Approximate values: calculated results with some random noise added.

Entry for Mg on In's site next to Sn on In's site in zinc-blende InP (F-43m): approximate HSE06 binding energy (positive if they attract) (between neutral defects) = about 1.2 eV.
We consider the (Li_Ga–Li_Ga) defect complex in GaN (gallium nitride) (remark: the host may rearrange around Li_Ga–Li_Ga(0)), for which the approximate HSE06 binding energy (positive if they attract) (between neutral defects) is 1.44 eV.
The predicted binding energy (positive if they attract) (between neutral defects) for the (Zr_Ga–C_O) defect complex in monoclinic gallium oxide, using approximate HSE06, is -0.25 eV.
Approximate HSE06 predicts the binding energy (positive if they attract) (between neutral defects) for the (Li_Ga–C_Ga) defect complex in GaN (gallium nitride) to be 4.1 eV.
Property: binding energy (positive if they attract) (between neutral defects); system: the (Oᵢ–W_In) defect complex in bixbyite indium oxide (Ia3̄); approximate HSE06 value: about 3.76 eV.
With exchange and correlation described by approximate HSE06, the binding energy (positive if they attract) (between neutral defects) for the (Hᵢ–La_Zr) defect complex in m-zirconia is 4.8 eV.
With exchange and correlation described by approximate HSE06, the binding energy (positive if they attract) (between neutral defects) for the (Zr_Hf–Si_Hf) defect complex in monoclinic hafnium oxide (P2₁/c) is 0.28 eV.
Result for the (Hᵢ–V_Zn) defect complex in ZnO (zinc oxide), approximate HSE06 level, binding energy (positive if they attract) (between neutral defects): about 3.94 eV.
For the binding energy (positive if they attract) (between neutral defects) for a vacancy of Zn next to a vacancy of Zn in ZnTe (F-43m) (remark: the host may rearrange around v_Zn–v_Zn(0); v_Zn–v_Zn can rearrange into a lower defect), the approximate HSE06 value is about 0.88 eV.
Going by approximate HSE06, the binding energy (positive if they attract) (between neutral defects) for Zr on Y's site next to interstitial O in cubic Y2O3 (Ia-3) should be 2.99 eV.
